Predictions of a model fitted to DFT for real and hypothetical materials.

When SrV4O10 (P-1) is calculated with ML-r2SCAN+rVV10, the bulk modulus is 87 GPa.